Values estimated by a neural network for materials that may not exist (not calculations):

Calculations on Na7Ti16S2N22 in Immm with ML-r2SCAN yield a ρ_0λ product of 53.4 ×10⁻¹⁶ Ω m².